Li3Ac2YP3 (P4/mmm, tetragonal) was studied in ML-r²SCAN, where its intrinsic resistivity at 300 K equals 42.6 μΩ-cm.
Within ML-r²SCAN, the Mg_Ga + Ga_Mg antisite pair in MgPtGa (Im-3m, cubic) (charge: 0) is found to have an antisite pair formation energy (nearby sites) of 0.85 eV.
the interface of Ba0.5Ca0.5TiO3 with Ca0.5Pb0.5SnO3, strained to KTaO3 (001) was studied in an ML model of a dielectric-dependent hybrid+SOC (remark: this method failed a lab check), where its conduction band offset Ec(Ca0.5Pb0.5SnO3) − Ec(Ba0.5Ca0.5TiO3) equals 0.65 eV.
CaScRh (P4/nmm) was studied in ML-PBEsol, where its shear modulus equals 20.6 GPa.
Within ML-RPBE, the (100) surface of CaNi4Ga2 (I4/mcm) is found to have a RPBE adsorption energy of N of -0.10 eV.
Within ML-r²SCAN, Mg5CrPb (P21212) is found to have a bulk elastic modulus of 42.6 GPa.
The (0001) facet of IrAg3 (R-3m, rhombohedral) was studied in ML-r²SCAN, where its E_vac − EF equals 4.47 eV.
AlN(10-10)/MoSe2(0001) was studied in ML-r2SCAN+rVV10 (remark: this method failed a lab check), where its W_sep equals 0.50 J m-2.